Surrogate-model predictions

We ran estimated r²SCAN+rVV10 on CsCl-type LiTl (100) with a tetragonal Nb3Si (100) overlayer and found that its work of separation per unit area is 2.04 J/m².
We ran estimated r²SCAN+rVV10 on P63/mmc MoSe2(0001) on F-43m GaSb(111)A and found that its work of separation per unit area is 0.27 J/m².
We ran estimated r²SCAN+rVV10 on cubic lithium sulfide (111) with a hexagonal niobium diboride (0001) overlayer (remark: this method failed a lab check: work of separation) and found that its work of separation per unit area is 0.96 J/m².
When I4/mcm CuAl2(110) on Pm-3m TbZn(111) is calculated with estimated r²SCAN+rVV10, the work of separation per unit area is 2.93 J/m².
We ran estimated r²SCAN+rVV10 on Fm-3m BaO(100) on P21/m ZrSe3(001) and found that its work of separation per unit area is 0.44 J/m².
We ran estimated r²SCAN+rVV10 on tetragonal tin (101) with a hexagonal BaAg5 (10-10) overlayer and found that its work of separation per unit area is 1.36 J/m².
We ran estimated r²SCAN+rVV10 on Pm-3m NdCd(111) on Im-3m Ta(110) and found that its work of separation per unit area is 2.83 J/m².
When tetragonal copper cadmium tin sulfide (001) with a tetragonal BST50 (110) [perovskite (100)] overlayer is calculated with estimated r²SCAN+rVV10, the work of separation per unit area is 0.88 J/m².
We ran estimated r²SCAN+rVV10 on tetragonal zirconium trialuminide (001) with a fcc copper (111) overlayer and found that its work of separation per unit area is 3.25 J/m².
When P63/mcm Zr5Ge3(0001) on F-43m AlAs(111)A is calculated with estimated r²SCAN+rVV10 (remark: this method failed a lab check: work of separation), the work of separation per unit area is 2.56 J/m².
When hexagonal Nb2AlC (10-10) with a tetragonal niobium phosphide (001) overlayer is calculated with estimated r²SCAN+rVV10, the work of separation per unit area is 2.97 J/m².
We ran estimated r²SCAN+rVV10 on P63/mmc Tm(10-11) on P63mc InN(0001)A (remark: this method failed a lab check: work of separation) and found that its work of separation per unit area is 3.88 J/m².